Estimates, from a fitted model

Columns: ML-estimated longitudinal sound speed [km/s]; ML-estimated Debye characteristic temperature [kelvins]; ML-estimated bulk modulus B [GPa]
SrS4O13 [C2/c] | 3.94 300 25
VGa2Te2 | 3.35 200 38
Sb3W2 | 4.06 270 120
CrSnTe3 [R-3, #148] | 2.84 180 33
Co3SiHgAs2P3 | 5.7 370 130
SmCr0.651Pd0.279Ge3 | 4.61 290 90
SrMn0.74Zn0.26Sb2 | 3.64 210 42
Ca3Eu4Cd8Sb6As4 | 3.49 200 43
Fe1.97Al0.03Te3 | 3.17 210 41
LiTl2I3 | 2.07 110 16
In1.94Ti0.06O3 | 5.9 420 180
Al4Ge | 5.9 380 78
Eu2Zr2Ag | 3.17 180 39
La2Ni3Ge5 | 4.83 330 110
Ba3Sn1.5Sb1.5Se8 | 3.31 190 38
Mo0.29W0.71S2 | 4.15 270 56
RbAs3F16 | 2.61 190 12
MnPd2 [Fd-3m, #227] | 4.68 300 140
CuBi0.31Sb0.69S2 | 3.99 250 50
Ce3Se10Ir2 | 3.74 220 70
SrEr2Al3Fe3O13 | 7.4 590 190
RbLa2 | 2.27 110 12
Ta0.06Nb0.94C0.87 | 7.9 700 280
TlHgSb | 2.16 100 29